formula & symmetry & case & functional & result \\
\hline
Ir4Fe2GeSb3 & P-4m2 & - & ML-r²SCAN & reflectance at 450 nm 47.5 % \\
(001) VLaOSe2 surface & C2/m & - & ML-r²SCAN & mean of the two principal surface stresses (tension positive) 0.99 N/m \\
IrCu7Sr & P212121 & - & ML-r²SCAN & smallest eigenvalue of the unscreened plasma frequency tensor 2.80 eV \\
Y3Pd2Zn & P4/mmm & - & ML-r²SCAN & imaginary part of the dielectric constant due to interband transitions at 1 eV 26.5 \\
MgZrFe2 & P4/mmm & - & ML-r²SCAN & resistivity–mean free path product along the worst axis 15.7 ×10⁻¹⁶ Ω m² \\
CaGe3Bi8S10 & P3 & at 300 K & ML-r2SCAN+rVV10 & frequency at 50% cumulative lattice thermal conductivity 23.8 cm^-1 \\
Li2BaCoV2O8 & P-3 & - & ML-r2SCAN+U shifted to the HSE06 gap & predicted absorption onset energy minus bandgap 0.195 eV \\
Ga4Ag2Y & I4/mmm & - & ML-r²SCAN & resistivity–mean free path product along the worst axis 17.9 ×10⁻¹⁶ Ω m² \\
Cs2RbLaBi2 & Ibam & - & ML-r2SCAN+rVV10 shifted to the HSE06 gap & refractive index extrapolated to infinite wavelength 2.65 \\
Cd2Al4O & Fd-3m & - & ML-r²SCAN & root-mean-square Fermi velocity 7.00 ×10⁵ m/s \\
Li2Cd3Sb2O9 & Pnma & - & ML-r²SCAN & second-order elastic constant C12 87 GPa \\
ScNa2F5 & P4/mmm & - & ML-r2SCAN+SOC & spin-splitting parameter α of the valence band 0.0000 eV Å \\